Compound  Symmetry  System  Theory  Remark  Result
Pb₂GaNbO₆  Fm-3m  Au(O) defect  an ML model of the study of a defect (r²SCAN, against HSE06's band edges)  further charges may be stable  energy of formation of the defect with the Fermi energy at the gap centre, in the growth limit that favours it 3.83 eV
Ti₂CuAl  P4/mmm  (110) surface plane  ML-r2SCAN meta-GGA  -  E_vac − E_F 3.99 eV
LaScO₂Te  C222₁  -  ML-r2SCAN meta-GGA  -  bulk modulus K 89 GPa
EuPt₄B  P6/mmm  paired B-on-Eu and Eu-on-B antisites, charge: 0  ML-r2SCAN meta-GGA  -  defect formation energy E_form of a closely spaced antisite pair 4.52 eV
2L-SrHCl  -  -  ML-r²SCAN+rVV10  this method failed a lab check  W_sep 0.374 J/m^2
non-crystalline Cu₅₁Mo₄₉ (at.%)  -  -  ML-r2SCAN meta-GGA  a learned potential made the glass  density 9.46 g/cm³
amorphous Al50Si34Sc16 oxide  -  -  an ML model of a learned potential  -  density 2.76 g/cm³
ordered Mg₀.₅Zn₀.₅Te  P-4m2  Zn(Te) defect  ML-DD-RSH-CAM  further charges may be stable  (-/0) acceptor level above the valence band 2.33 eV
Zr₄AlN₂  Cmcm  -  ML-r²SCAN+rVV10  -  bulk modulus K 173 GPa
tetragonal MgF₂(110)/monoclinic Sc₂Si₂O₇(010) heterojunction  -  -  ML-r²SCAN+rVV10 with HSE06 band edges  -  valence band offset ΔE_v (positive if lower in the substrate) -3.00 eV
CuIn₃P₂Te₂  P-4m2  F(Te) defect  ML-HSE06 hybrid DFT  further charges may be stable  (0/+) donor level above the valence band 0.79 eV
a-ZrO₂ with an AuNb overlayer  -  -  ML-r2SCAN meta-GGA  a learned potential made the glass; this method failed a lab check  EWF 4.22 eV